Neural-network predictions for possibly hypothetical materials (not first-principles results).

We ran ML-r2SCAN on Gd4SnO8 (#12) and found that its elastic modulus c33 is 232 GPa. When Zn3AsTe2 (#164) is calculated with ML-r2SCAN+rVV10, the elastic modulus c33 is 72 GPa. We ran ML-r2SCAN on MgTi4Fe5 (#123) and found that its elastic modulus c33 is 198 GPa. We ran ML-r2SCAN on Ca2Ir3Au (#166) and found that its elastic modulus c33 is 245 GPa.